Output of a DFT surrogate for materials that may not exist (not first-principles results):

According to ML-r2SCAN, ReZn2V (Cmcm, no. 63) has a Fermi-level spin polarization magnitude of 0 %. At the ML-r2SCAN level, Ni2SrN2 (R3, no. 146) shows a Fermi-level spin polarization magnitude of 2 %. According to ML-r2SCAN, Rh2PtFe8V9Ti4 (Pm, no. 6) has a Fermi-level spin polarization magnitude of 13 %. According to ML-r2SCAN+rVV10, NaRuO4 (sodium perruthenate) (I4/mcm, no. 140) has a Fermi-level spin polarization magnitude of 87 %. At the ML-r2SCAN level, Y3NiSi2 (Pnma) shows a Fermi-level spin polarization magnitude of 29 %. According to ML-r2SCAN, AlZn3Ni8Co4 (P4/mmm, no. 123) has a Fermi-level spin polarization magnitude of 45 %. According to ML-r2SCAN+rVV10, Ga7CoP8 (F-43m, no. 216) has a Fermi-level spin polarization magnitude of 71 %. At the ML-r2SCAN level, Mg7Ir (P63/mmc, no. 194) shows a Fermi-level spin polarization magnitude of 4 %. According to ML-r2SCAN, Fe3BiSi (P-6m2) has a Fermi-level spin polarization magnitude of 25 %. According to ML-r2SCAN, Ca2Fe2Sn2N (C2/m) has a Fermi-level spin polarization magnitude of 0 %. According to ML-r2SCAN, Co2VSe3 (Cmcm) has a Fermi-level spin polarization magnitude of 0 %. At the ML-r2SCAN level, V2P5O16 (P2/c, no. 13) shows a Fermi-level spin polarization magnitude of 99 %. At the ML-r2SCAN+rVV10 level, NiBi2SiSe6 (P-3m1, no. 164) shows a Fermi-level spin polarization magnitude of 2 %. According to ML-r2SCAN, Cr4Fe2N (P-3m1, no. 164) has a Fermi-level spin polarization magnitude of 3 %. At the ML-r2SCAN level, Zn3Hf3CeN8 (R-3m, no. 166) shows a Fermi-level spin polarization magnitude of 56 %. According to ML-r2SCAN, Ag4Pd4Ru3 (P-43m, no. 215) has a Fermi-level spin polarization magnitude of 2 %.